These calculated values have been blurred a little, so none is exact

At the approximate HSE06 hybrid DFT level, the chlorine-oxygen pair (Cl(C)–Oᵢ) in 4H-silicon carbide (P6₃mc) shows a (0/−) thermodynamic transition level above the valence band edge of 3.24 eV.